# Values estimated by a neural network (not simulated directly)

ML-HSE06 + SOC run on Al0.875Ga0.125As/Zn0.75Mg0.25Se on GaAs(001) (remark: this method failed a lab check) finished: ΔE_c (second layer relative to the first layer) = -0.19 eV
ML-HSE06 + SOC run on AlSb/In₀.₀₆₂₅Al₀.₉₃₇₅P₀.₀₆₂₅Sb₀.₉₃₇₅ heterostructure, strained to InAs (001) (remark: this method failed a lab check) finished: ΔE_c (second layer relative to the first layer) = -0.02 eV
ML-HSE06 + SOC run on In₀.₆₈₇₅Ga₀.₃₁₂₅As/AlSb heterostructure, strained to GaSb (001) (remark: this method failed a lab check) finished: ΔE_c (second layer relative to the first layer) = 1.39 eV
ML-HSE06 + SOC run on In₀.₆₈₇₅Ga₀.₃₁₂₅As/In₀.₃₇₅Al₀.₆₂₅P heterostructure, strained to InP (001) (remark: this method failed a lab check) finished: ΔE_c (second layer relative to the first layer) = 0.66 eV
ML-HSE06 + SOC run on Si₀.₄₀₆₂₅Ge₀.₅₉₃₇₅/Ge heterostructure, strained to Si (110) (remark: this method failed a lab check) finished: ΔE_c (second layer relative to the first layer) = 0.02 eV
ML-HSE06 + SOC run on In0.125Al0.3125Ga0.5625N/Al0.9375Ga0.0625N on GaN(10−10) (remark: this method failed a lab check) finished: ΔE_c (second layer relative to the first layer) = 1.08 eV
ML-HSE06 + SOC run on Zn₀.₅Cd₀.₅Se/MgS₀.₅₆₂₅Te₀.₄₃₇₅ heterostructure, strained to In₀.₈₇₅Al₀.₁₂₅P (110) (remark: this method failed a lab check) finished: ΔE_c (second layer relative to the first layer) = 1.10 eV
ML-HSE06 + SOC run on AlAs/In₀.₂₅Al₀.₇₅As₀.₃₁₂₅P₀.₆₈₇₅ heterostructure, strained to In₀.₂₅Al₀.₇₅P (001) (remark: this method failed a lab check) finished: ΔE_c (second layer relative to the first layer) = -0.01 eV